# Predictions of a model fitted to DFT for materials that may not exist (not first-principles results)

| formula | space group | case | theory | remark | result |
|---|---|---|---|---|---|
| Fd-3m SrPd2(110) on P-43m Cu3TaSe4(110) | - | - | ML-r²SCAN+rVV10 with HSE06 band edges | this method failed a lab check | electron injection barrier 0.9 eV |
| C<sub>2</sub>H<sub>3</sub>RbHf<sub>8</sub>O<sub>2</sub> | P-1 | - | ML-HSE06 | - | predicted bandgap energy 0.0 eV |
| film of Hf<sub>5</sub>Si<sub>3</sub> on Si(111), with Mg segregation | - | - | ML-r²SCAN | - | areal energy density of the interface 0.9 J/m^2 |
| TaRu(110) (P4/mmm) on top of HfSiO<sub>4</sub>(101) (I4<sub>1</sub>/amd), lattice match 2 | - | - | ML-r²SCAN+rVV10 | this method failed a lab check | work of separation (WoS) 2.1 J/m^2 |
| MoRhP2 | P63/mmc | (10-13) surface | ML-r²SCAN | - | E<sub>vac</sub> − E<sub>F</sub> 4.9 eV |
| Cu<sub>5</sub>U<sub>2</sub>Gd<sub>3</sub>Ba<sub>5</sub>Te<sub>15</sub> | C222 | - | ML-r²SCAN and r²SCAN+rVV10 | - | electronic dielectric constant 10 |
| SiGe (Ge content 87.5%)/SiGe (Ge content 43.75%) heterostructure on Si<sub>0.75</sub>Ge<sub>0.25</sub>(001) | - | - | ML-HSE06 with spin–orbit coupling | this method failed a lab check | conduction-band edge of Si<sub>0.5625</sub>Ge<sub>0.4375</sub> above that of Si<sub>0.125</sub>Ge<sub>0.875</sub> -0.2 eV |
| CaTePbO | P3 | - | ML-HSE06+D3 | - | total (electronic + ionic) dielectric constant 26 |
| Co<sub>2</sub>BPSe<sub>6</sub> | Cm | - | ML-r²SCAN+rVV10 | - | predicted bandgap energy 0.3 eV |
| CrLa<sub>3</sub>S<sub>6</sub> | Pnnm | S<sub>La</sub> | ML-r²SCAN+rVV10 with HSE06 band edges | further charges may be stable | transition level ε(1-/0) measured from the VBM 0.6 eV |
| Ni<sub>2</sub>SrGe<sub>2</sub> | Cmcm | - | ML-r²SCAN | - | heat of formation -0.5 eV atom⁻¹ |
| S<sub>5</sub>H<sub>5</sub>BrClN | P-1 | - | ML-r²SCAN+rVV10 | - | effective mass of holes 4 m_e |
| I4/mmm Ba2PbO4(110) on Fm-3m RbI(110) | - | - | ML-r²SCAN+rVV10 with HSE06 band edges | - | valence-band edge of Ba<sub>2</sub>PbO<sub>4</sub> above that of RbI 0.0 eV |
| film of MoNi<sub>4</sub> on GaN(10-10) | - | - | ML-r²SCAN | - | areal energy density of the interface 2.1 J/m^2 |
| Al<sub>3</sub>Sb<sub>4</sub>As<sub>3</sub> | P2<sub>1</sub> | - | ML-r²SCAN+rVV10 | - | heat of formation -0.2 eV atom⁻¹ |
| Fd-3m C(100) on P2/c InNbO4(010) | - | - | ML-r²SCAN+rVV10 | this method failed a lab check | work of separation (WoS) 2.8 J/m^2 |
| amorphous SiO<sub>2</sub>/HfO<sub>2</sub> stack with an oxide layer whose cations are 75% lutetium and 25% mercury | - | - | ML-r²SCAN | a learned potential made the glass; this method failed a lab check; the HfO2 is largely crystalline | gate threshold voltage shift -0.54 V |
| TiBeB | P63/mmc | (10-13) surface | ML-r²SCAN | - | E<sub>vac</sub> − E<sub>F</sub> 4.0 eV |
| NbTaNa<sub>2</sub>O<sub>6</sub> | P4mm | - | ML-r²SCAN | without LO-TO splitting | ω<sub>max</sub>(Γ) 924 1/cm |
| Mg<sub>3</sub>LaBa<sub>2</sub>O<sub>7</sub> | P3 | - | ML-r²SCAN, quasi-harmonic to first order | - | α<sub>V</sub>/3 at room temperature (r2SCAN) 13 ppm/K |
| Bi<sub>10</sub>Sb<sub>5</sub>Pt<sub>9</sub>S<sub>3</sub> | P31m | - | ML-PBEsol | - | compression modulus 73 GPa |
| Ca<sub>6</sub>Si<sub>9</sub>Ni<sub>2</sub>P<sub>3</sub> | Pnnm | - | ML-PBEsol | - | compression modulus 74 GPa |
| Ir<sub>6</sub>CoZrMg<sub>4</sub> | Cmmm | - | ML-r²SCAN | - | elastic shear modulus 94 GPa |
| Ca<sub>16</sub>PN<sub>7</sub>F<sub>8</sub> | Fm-3m | - | ML-r²SCAN | - | total (electronic + ionic) dielectric constant 17 |
| Ag | - | Ga in dilute solid solution | ML-r²SCAN | - | solution energy relative to the elemental solute 0.0 eV |
| amorphous iron-cobalt-tungsten-boron (47 at.% Fe, 36 at.% Co, 7 at.% W and 10 at.% B) | - | - | ML-r²SCAN | a learned potential made the glass; the modulus is about 15% above a fully relaxed glass's | Young's modulus 167 GPa |
| AlAs(100) (F-43m) covered by WB(001) (I4<sub>1</sub>/amd) | - | - | ML-r²SCAN+rVV10 with HSE06 band edges | this method failed a lab check | electron injection barrier 1.2 eV |
| GaPd<sub>6</sub>Ge(312) | P4/mmm | - | ML-r²SCAN | - | surface energy 1.4 J/m^2 |
| ZrO<sub>2</sub>(100) (P4<sub>2</sub>/nmc) covered by ThIr<sub>5</sub>(11-21) (P6/mmm), lattice match 2 | - | - | ML-r²SCAN+rVV10 with HSE06 band edges | this method failed a lab check | electron injection barrier 2.0 eV |
| film of TiAl on AlGaSb<sub>2</sub>(001) | - | - | ML-r²SCAN | - | areal energy density of the interface 0.8 J/m^2 |
| ZnZr<sub>3</sub>O | Cmcm | V<sub>Zr</sub>[0], Zr-rich limit | ML-r²SCAN+U | - | formation energy E<sub>f</sub> 2.8 eV |
| CdCs<sub>2</sub>P<sub>2</sub>O<sub>7</sub>(100) | Pnma | - | ML-r²SCAN | - | surface energy 0.4 J/m^2 |